Surrogate-model predictions

## cubic PdCu3 (100)/body-centered tetragonal protactinium (101) junction
ML-predicted r²SCAN+rVV10 results
interface separation energy: 3.96 J/m²

## rhombohedral Sb2TeSe2 (0001)/orthorhombic germanium monosulfide (001) junction
ML-predicted r²SCAN+rVV10 results
interface separation energy: 0.22 J/m²